Estimated by a model fitted to DFT

zinc-blende InP (F-43m), Mo-Ga pair (MoIn–GaIn); surrogate HSE06; binding energy (positive if they attract) (Ga_In(0) + Mo_In(+2) → Ga_In–Mo_In(+2)): -0.02 eV
β-Ga2O3 (C2/m), Li-Ga pair (Li_i–Ga_i); surrogate HSE06 (remark: shallow levels aren't counted); transition level above valence band (+2/0): 4.13 eV
h-BN, Nb-Lu pair (NbB–LuB); surrogate HSE06 (remark: shallow levels aren't counted); transition level below conduction band (+1/0): 2.68 eV
diamond cubic Si (Fd-3m), Ag on Si's site next to interstitial Cr; estimated HSE06; binding energy (positive if they attract) (between neutral defects): 1.76 eV